Output of a DFT surrogate for materials that may not exist (not simulated directly).

Q: What does ML-DFT (r2SCAN) give for SrSnC in Immm?
A: The electron-phonon resistivity at 300 K is 27.0 micro-ohm cm.